Machine-learning estimates, not calculations

When vacancy-assisted diffusion of substitutional Y on Si sites in 4H-SiC (q = +3) is calculated with estimated HSE06, the migration barrier is 4.96 eV. When diffusion of interstitial B in monoclinic HfO2 (q = -1) is calculated with ML-predicted HSE06, the migration barrier is 1.89 eV. When the N-Si pair (N_O–Si_O) in α-Al2O3 is calculated with ML-HSE06, the pairing energy (energy released on pairing) for N_O^{-1} + Si_O^{0} → (N_O–Si_O)^{-1} is 1.08 eV.